Values estimated by a neural network.

When a film of TaTe4 (110) [P4/mcc] on WC (11-20) [P-6m2], lattice match 3 is calculated with ML-r2SCAN+rVV10 (remark: this method failed a lab check), the work of separation (WoS) is 1.61 J m⁻².

When a film of HoHg (110) [Pm-3m] on Sr (0001) [P63/mmc] is calculated with ML-r2SCAN+rVV10 (remark: this method failed a lab check), the work of separation (WoS) is 1.41 J m⁻².

We ran ML-r2SCAN+rVV10 on a film of CdZnTe2 (100) [P-4m2] [zincblende (110)] on CdTe (110) [F-43m], lattice match 2 (remark: this method failed a lab check) and found that its work of separation (WoS) is 0.74 J m⁻².

When a film of La2Si2O7 (100) [P21/c] on BaNb2O6 (001) [C2221] is calculated with ML-r2SCAN+rVV10 (remark: this method failed a lab check), the work of separation (WoS) is 1.34 J m⁻².

We ran ML-r2SCAN+rVV10 on a film of FeNi3 (111) [Pm-3m] on LuVO4 (100) [I41/amd] (remark: this method failed a lab check) and found that its work of separation (WoS) is 1.17 J m⁻².

When P21/c XeF4(100) on Fd-3m TiW(100) [bcc (100)], fit 3 is calculated with ML-r2SCAN+rVV10 (remark: this method failed a lab check), the work of separation (WoS) is 6.20 J m⁻².

When a film of NaAlF4 (010) [Cmcm] on WSe2 (0001) [P63/mmc] is calculated with ML-r2SCAN+rVV10 (remark: this method failed a lab check), the work of separation (WoS) is 0.26 J m⁻².

We ran ML-r2SCAN+rVV10 on a film of Mo (100) [Im-3m] on Ca3AsN (100) [Pnma], lattice match 4 (remark: this method failed a lab check) and found that its work of separation (WoS) is 1.69 J m⁻².

We ran ML-r2SCAN+rVV10 on a film of TaSe3 (10-1) [P21/m] on NdB6 (111) [Pm-3m] (remark: this method failed a lab check) and found that its work of separation (WoS) is 0.47 J m⁻².

When Cmcm YGe(010) on Pbam Y4C5(110) is calculated with ML-r2SCAN+rVV10 (remark: this method failed a lab check), the work of separation (WoS) is 1.55 J m⁻².

When a film of Pd (110) [Fm-3m] on TaB (001) [Cmcm] is calculated with ML-r2SCAN+rVV10 (remark: this method failed a lab check), the work of separation (WoS) is 5.13 J m⁻².

When a film of SrCN2 (01-12) [R-3m] on Mo2B (001) [I4/mcm] is calculated with ML-r2SCAN+rVV10 (remark: this method failed a lab check), the work of separation (WoS) is 1.61 J m⁻².

When a film of RuB2 (110) [Pmmn] on SrF2 (111) [Fm-3m] is calculated with ML-r2SCAN+rVV10 (remark: this method failed a lab check), the work of separation (WoS) is 0.60 J m⁻².

We ran ML-r2SCAN+rVV10 on a film of W5Si3 (110) [I4/mcm] on Bi4Ge3O12 (110) [I-43d] (remark: this method failed a lab check) and found that its work of separation (WoS) is 2.37 J m⁻².

When a film of ScS (100) [Fm-3m] on ZnTe (100) [F-43m] is calculated with ML-r2SCAN+rVV10 (remark: this method failed a lab check), the work of separation (WoS) is 0.62 J m⁻².

When a film of ZnGa2O4 (110) [Fd-3m] on BaSb2O6 (11-20) [P-31m] is calculated with ML-r2SCAN+rVV10 (remark: this method failed a lab check), the work of separation (WoS) is 1.87 J m⁻².